# Learned estimates of DFT results for known or invented materials (not calculations)

Pd2Cu3 (P4/nmm), neutral Cu vacancy, Cu-rich / ML-r2SCAN meta-GGA / defect formation energy: 1.16 eV
Ba3Ga3N5 (P-1), neutral N vacancy, N-rich / ML-r2SCAN meta-GGA / defect formation energy: 1.97 eV
Fe2NRu (P63/mmc), neutral ruthenium vacancy defect, μ_Ru at the Ru-rich limit / ML-r2SCAN meta-GGA / defect formation energy: 0.76 eV
Hf8O36P6SbTa (Cm), neutral oxygen vacancy defect, μ_O at the O-rich limit / ML-r2SCAN meta-GGA / defect formation energy: 2.55 eV
Fe6Sc12Sn (Im-3), neutral tin vacancy defect, μ_Sn at the Sn-rich limit / ML-r2SCAN meta-GGA / defect formation energy: 3.64 eV
CoPd3 (C2/m), neutral palladium vacancy defect, μ_Pd at the Pd-rich limit / ML-r2SCAN meta-GGA / defect formation energy: 1.27 eV
Ba2La2O3Se2 (I4/mmm), neutral oxygen vacancy defect, μ_O at the O-rich limit / ML-r2SCAN meta-GGA / defect formation energy: 6.60 eV
Ca2Pt2Si (Fdd2), neutral platinum vacancy defect, μ_Pt at the Pt-rich limit / ML-r2SCAN meta-GGA / defect formation energy: 2.62 eV
Be3Re (Pm-3m), neutral beryllium vacancy defect, μ_Be at the Be-rich limit / ML-r2SCAN meta-GGA / defect formation energy: 1.49 eV
CuF6GaK (P21/c), neutral gallium vacancy defect, μ_Ga at the Ga-rich limit / ML-r2SCAN meta-GGA / defect formation energy: 9.27 eV
CoV3Zr2 (P63/mmc), neutral zirconium vacancy defect, μ_Zr at the Zr-rich limit / ML-r2SCAN meta-GGA / defect formation energy: 3.96 eV
AgGaGeSe4 (I-4), neutral selenium vacancy defect, μ_Se at the Se-rich limit / ML-r2SCAN+rVV10 / defect formation energy: 2.02 eV
Bi3O7Te (P-1), neutral tellurium vacancy defect, μ_Te at the Te-rich limit / ML-r2SCAN meta-GGA / defect formation energy: 2.46 eV
Zr2InN (P63/mmc), neutral In vacancy, In-rich / ML-r2SCAN meta-GGA / defect formation energy: 2.64 eV
protactinium pentoxide (Pa2O5) (Pnma), neutral protactinium vacancy defect, μ_Pa at the Pa-rich limit / ML-r2SCAN+rVV10 / defect formation energy: 15.51 eV
YCo2Al3Ge2O12 (I41/acd), neutral O vacancy, O-rich / ML-r2SCAN+U / defect formation energy: 5.04 eV
ZnCN3H6I3 (P1), neutral hydrogen vacancy defect, μ_H at the H-rich limit / ML-r2SCAN meta-GGA / defect formation energy: 1.96 eV
magnesium metagermanate (MgGeO3) (Pnma), neutral oxygen vacancy defect, μ_O at the O-rich limit / ML-r2SCAN meta-GGA / defect formation energy: 5.17 eV
Cu2InPd (Fm-3m), neutral palladium vacancy defect, μ_Pd at the Pd-rich limit / ML-r2SCAN meta-GGA / defect formation energy: 1.08 eV
Co2Ir3Rh4 (C2/m), neutral rhodium vacancy defect, μ_Rh at the Rh-rich limit / ML-r2SCAN meta-GGA / defect formation energy: 1.85 eV
Cd3Fe2Ni3Rh3Sr3 (R3m), neutral rhodium vacancy defect, μ_Rh at the Rh-rich limit / ML-r2SCAN meta-GGA / defect formation energy: 0.94 eV
Ag4Cd2Sm (I4/mmm), neutral silver vacancy defect, μ_Ag at the Ag-rich limit / ML-r2SCAN meta-GGA / defect formation energy: 0.71 eV
Ni5O12Ta3 (R-3), neutral oxygen vacancy defect, μ_O at the O-rich limit / ML-r2SCAN meta-GGA / defect formation energy: 4.12 eV
AgCdGaTe3 (Cm), neutral silver vacancy defect, μ_Ag at the Ag-rich limit / ML-r2SCAN+rVV10 / defect formation energy: 0.20 eV
N4Re2Zn (Imm2), neutral rhenium vacancy defect, μ_Re at the Re-rich limit / ML-r2SCAN meta-GGA / defect formation energy: 4.12 eV
Sn4SeS3 (P-1), neutral S vacancy, S-rich / ML-r2SCAN+rVV10 / defect formation energy: 2.42 eV
MgO3Zn2 (P21/c), neutral oxygen vacancy defect, μ_O at the O-rich limit / ML-r2SCAN meta-GGA / defect formation energy: 4.59 eV
ordered Cd0.5Mg0.5S (Pmc21), neutral cadmium vacancy defect, μ_Cd at the Cd-rich limit / ML-r2SCAN meta-GGA / defect formation energy: 4.69 eV
GaN2Y (Pna21), neutral nitrogen vacancy defect, μ_N at the N-rich limit / ML-r2SCAN meta-GGA / defect formation energy: 3.17 eV
ZnZr6Cl12 (R-3), neutral Zr vacancy, Zr-rich / ML-r2SCAN meta-GGA / defect formation energy: 2.00 eV
Mg5As2Te2 (P-3m1), neutral Te vacancy, Te-rich / ML-r2SCAN meta-GGA / defect formation energy: 3.55 eV
AuHf2 (P4/nmm), neutral hafnium vacancy defect, μ_Hf at the Hf-rich limit / ML-DFT (PBEsol) / defect formation energy: 2.85 eV